Estimated by a model fitted to DFT

estimated HSE06 run on diamond, first-neighbour pair formed by an interstitial N atom and the K interstitial (remark: shallow levels aren't counted) finished: +2/+1 charge-state transition energy above the VBM = 0.08 eV
ML-predicted hybrid DFT (HSE06) run on wurtzite ZnO, interstitial vanadium complexed with yttrium incorporated on the zinc sublattice (remark: shallow levels aren't counted) finished: (3+/2+) defect level above the top of the valence band = 1.4 eV
ML-HSE06 run on β-Ga2O3, Ge substituting for Ga in the first coordination shell of interstitial N (remark: shallow levels aren't counted) finished: transition level above valence band (+2/+1) = 1.94 eV
estimated HSE06 run on Hf0.5Zr0.5O2 in hafnia's polar orthorhombic form, with Hf and Zr in alternate (001) planes, Al on Zr's site next to W on Hf's site (remark: shallow levels aren't counted) finished: thermodynamic charge transition level (-1/-2) from the valence band = 4.86 eV
ML-HSE06 run on cubic Y2O3, As on Y's site next to Ca on Y's site (remark: shallow levels aren't counted) finished: transition level above valence band (-1/-3) = 4.44 eV
estimated HSE06 run on sinoite (Si2N2O), carbon replacing a nitrogen atom next to cadmium in place of one silicon atom (remark: shallow levels aren't counted) finished: 0/-1 thermodynamic level (from VBM) = 1.53 eV
estimated HSE06 run on bixbyite In2O3, nearest-neighbor pair of Ta in place of one In atom and C substituting for In (remark: shallow levels aren't counted) finished: ε(+2/+1) − E_V = 2.56 eV
ML-estimated HSE06 run on alpha-BeO, complex of Ga substituting for Be and the W_Be substitutional defect at nearest-neighbour separation (remark: shallow levels aren't counted) finished: transition level above valence band (-2/-3) = 8.69 eV
ML-HSE06 run on cubic Sc2O3 (space group Ia-3), iodine on the oxygen site beside arsenic replacing an oxygen atom (remark: shallow levels aren't counted) finished: 0/-2 level relative to the VBM = 5.18 eV
surrogate HSE06 run on 2H-WSe2 (space group P63/mmc), Nb on the W site paired with Nb replacing a W atom (remark: shallow levels aren't counted) finished: transition level above valence band (-1/-2) = 0.39 eV
ML-estimated HSE06 run on wurtzite GaN (space group P63mc), N_i defect and one Li atom in an interstitial position on neighbouring sites (remark: shallow levels aren't counted) finished: (+2/+1) level measured from the valence band maximum = 1.11 eV
estimated HSE06 run on sphalerite ZnSe, Cd on Zn's site next to a vacancy of Se (remark: shallow levels aren't counted) finished: transition level above valence band (+2/0) = 1.17 eV
estimated HSE06 run on α-Al2O3, Mg_Al substitution paired with a Sc atom occupying an Al site (remark: shallow levels aren't counted) finished: ε(+2/+1) above the valence band maximum = 0.04 eV
ML-predicted HSE06 run on InGaZnO4 (space group P2/m), nearest-neighbour configuration of a vacancy on the O sublattice and the P_O substitutional defect, an ordered alloy (remark: shallow levels aren't counted) finished: +5/+3 charge-state transition energy above the VBM = 0.91 eV
ML-estimated HSE06 run on bulk 2H-WS2, Si_W-C_i complex (remark: shallow levels aren't counted) finished: 0/-1 level, VBM-referenced = 1.45 eV
ML-estimated HSE06 run on 4H-SiC, first-neighbour pair formed by Sb on the C sublattice and the As_Si substitutional defect (remark: shallow levels aren't counted) finished: +2/0 ionization level above the VBM = 2.76 eV